Compound, Symmetry, Functional, Imaginary part of the dielectric constant due to interband transitions at 2 eV
Ru3Si, Pm-3n, ML-r²SCAN, 38.2
cubic Sc12Cu6Al, "Im-3, cubic", ML-r²SCAN, 16.7
rhombohedral Ac3La9Ga20, "R-3c, rhombohedral", ML-r²SCAN, 26.6
cubic Tb3Co6Ga2, "Im-3m, cubic", ML-r²SCAN, 23.5
orthorhombic Au2CuGa3, "Pmm2, orthorhombic", ML-r²SCAN, 24.3
Ni5Ga, P4/mmm, ML-r²SCAN, 19.2
tetragonal Ta4VRhAu2, "I41/amd, tetragonal", ML-r²SCAN, 25.7
tetragonal BaAuNiGe2, "I4mm, tetragonal", ML-r²SCAN, 11.8
Eu2Zn2As3, C2/m, ML-r²SCAN, 5.66
orthorhombic Pd2CuAg, "Pmmn, orthorhombic", ML-r²SCAN, 16.5
rhombohedral Hf24Ga8Co3Pd, "R3, rhombohedral", ML-r²SCAN, 21.7
monoclinic Zr2IrCo6, "C2/m, monoclinic", ML-r²SCAN, 25.9
tetragonal ScSb, "P4/mmm, tetragonal", ML-r2SCAN+rVV10, 16.2
tetragonal Ba2Mg4Zn3Al, "P-4m2, tetragonal", ML-r²SCAN, 12.0
orthorhombic AgInLa2, "Cmcm, orthorhombic", ML-r²SCAN, 18.5
Er2Hf2V3Ga5, Pmmn, ML-r²SCAN, 20.8
monoclinic Ta5Al18V15In4Rh6, "P2/m, monoclinic", ML-r²SCAN, 25.0
cubic La4Rh3Pd, "I-43d, cubic", ML-r²SCAN, 23.9
rhombohedral Sc4RhPt2Ge, "R-3m, rhombohedral", ML-r²SCAN, 8.3
monoclinic La3Zn6In6Ga5Ag10, "C2/m, monoclinic", ML-r²SCAN, 21.9
monoclinic Ir8Zn2Ge, "C2/m, monoclinic", ML-r²SCAN, 37.9
rhombohedral BaY3Fe12B8, "R3m, rhombohedral", ML-r²SCAN, 17.4
hexagonal Cd2Ir, "P-62m, hexagonal", ML-r²SCAN, 15.3
tetragonal YPd4Al3, "P4/mmm, tetragonal", ML-r²SCAN, 8.2